TiTe2/monolayer PdSe2 junction by ML-r2SCAN+rVV10 => unrelaxed W_sep 0.3 J m⁻²
Zr2RhNiBi2 (space group I-42d) by ML-hybrid DFT (HSE06) => predicted band gap 0.0 eV
Y2NaRbO4 (space group Pna21) by ML-DFT (r2SCAN) => mh* 5 m_0
(01-13) Al2TiC2 surface (space group P-3m1) by ML-r2SCAN+D4 => surface energy σ 1.5 J m⁻²
BaFePd2O6 (space group P21) by ML-DFT (r2SCAN) => compression modulus 105 GPa
PrNdSe3 (space group R-3c), at 300 K by ML-DFT (r2SCAN) => isotopically pure lattice thermal conductivity 0.9 W/mK
PtZnBa3O6 (space group R-3c), Cr_{Zn} center by ML-hybrid DFT (HSE06) (remark: further charges may be stable) => (−/0) acceptor level above the valence band 3.6 eV
amorphous Ge31Te24Se45 by ML-r2SCAN+rVV10 (remark: a learned potential made the glass) => formation energy per atom (E_form) -0.1 eV/atom
NaSbN2 (space group R-3m), (0001) surface by ML-DFT (r2SCAN) => IP 1.8 eV
amorphous silicon potassium phosphorus oxide (K/(Si+K+P) = 0.37, P/(Si+K+P) = 0.14) by ML-r2SCAN with HSE06's shift (remark: a learned potential made the glass; this method failed a lab check) => predicted optical band gap Eg from the Tauc plot 6.3 eV
HgxCd1−xSe (x = 0.5625)–InxGa1−xAs (x = 0.75) heterointerface, strained to ZnTe (001) by ML-HSE06+SOC (remark: this method failed a lab check) => hole barrier from Hg0.5625Cd0.4375Se into In0.75Ga0.25As -0.4 eV
RhGa2K3O6 (space group C2/m) by ML-DFT (r2SCAN) => electron band mass 1.8 m_0
CrCoS2 (space group R3m) by ML-PBE0 => predicted band gap 1.9 eV
Hf8CuPt3 (space group P4/mmm) by ML-DFT (r2SCAN) => Drude plasma frequency 3.9 eV
RuCo7 (space group Fm-3m) by ML-DFT (r2SCAN) => formation enthalpy 0.1 eV/atom
CeZrN2 (space group I-42m) by ML-DFT (r2SCAN) => predicted band gap 0.0 eV
InAs1−xPx (x = 0.8125)–GaAs1−xSbx (x = 0.5) heterointerface, strained to InP (110) by ML-HSE06+SOC (remark: this method failed a lab check) => hole barrier from InAs0.1875P0.8125 into GaAs0.5Sb0.5 -0.7 eV
BeAu2O4 (space group P4/nmm), at 300 K by ML-DFT (r2SCAN) => isotopically pure lattice thermal conductivity 27 W/mK
GaBe2LiTe4 (space group I-42m) by ML-DFT (r2SCAN) => predicted band gap 1.7 eV
In3Au on an amorphous SiO2 substrate by ML-DFT (r2SCAN) (remark: a learned potential made the glass; this method failed a lab check) => eWF 4.0 eV
monolayer PtTe2 on Au(110) by ML-r2SCAN+rVV10 => unrelaxed W_sep 1.1 J m⁻²
AlCd2AgS4 (space group Pmn21) by ML-r2SCAN+rVV10 => isotropic average of the lattice thermal conductivity tensor at 300 K without isotopic disorder (phonon Boltzmann equation, r2SCAN meta-GGA) 1.7 W/mK
Al2NiO4 (space group P4122), at 300 K by ML-r2SCAN+U => isotopically pure lattice thermal conductivity 38 W/mK
CuMnSrSi2 (space group I-4m2) by ML-DFT (r2SCAN) => shear modulus G 59 GPa
Hf3CS2 (space group P-3m1) by ML-DFT (r2SCAN) => compression modulus 170 GPa
(100) Sn2CoCa2 surface (space group C2/m) by ML-DFT (r2SCAN) => surface energy σ 0.8 J m⁻²
(102) InRhZn surface (space group P42/mmc) by ML-DFT (r2SCAN) => surface energy σ 1.2 J m⁻²
(11-20) Mg4Te3S surface (space group R3m) by ML-DFT (r2SCAN) => surface energy σ 0.4 J m⁻²
SnMgCuLiS4 (space group I-4), Au_{Cu} center by an ML model of the study of a defect (r2SCAN, against HSE06's band edges) (remark: further charges may be stable) => ΔHf of the defect at EF = E_VBM + Eg/2 in its most favorable growth limit 0.4 eV
Ga3FeCa4S10 (space group P21/c) by ML-r2SCAN+U => mh* 5 m_0
SnMg2Cs2Te4 (space group C2/m) by ML-r2SCAN+rVV10 (remark: without LO-TO splitting) => top zone-centre optical mode 292 cm⁻¹
Al0.5625Ga0.4375P0.6875Sb0.3125–ZnxCd1−xS (x = 0.625) heterointerface, strained to Zn0.3125Mg0.6875S (001) by ML-HSE06+SOC (remark: this method failed a lab check) => hole barrier from Al0.5625Ga0.4375P0.6875Sb0.3125 into Zn0.625Cd0.375S 1.7 eV